# Learned estimates of DFT results for materials that may not exist (not first-principles results)

Ba2BiFeS5 (#62), single Ba ↔ Bi site swap, charge: 0; ML-r2SCAN+rVV10; antisite pair formation energy (nearby sites): 1.41 eV
ScMoN2 (#139), single Mo ↔ Sc site swap, charge: 0; ML-r2SCAN; antisite pair formation energy (nearby sites): 0.39 eV
Ru7Pd9 (#139), single Ru ↔ Pd site swap, charge: 0; ML-r2SCAN; antisite pair formation energy (nearby sites): -0.08 eV
Ca3Ga2Si3O12 garnet, single Ca ↔ Ga site swap, charge: 0; ML-r2SCAN; antisite pair formation energy (nearby sites): 2.74 eV